ML-r2SCAN predicts that tetragonal SnPd$_2$Sr$_5$ (space group I4/mcm) has a predicted band gap of 0.0 eV.
ML-r2SCAN gives hexagonal PtCu$_3$In$_6$Zr$_3$La$_7$ (space group P$\bar{6}$2m) a predicted band gap of 0.0 eV.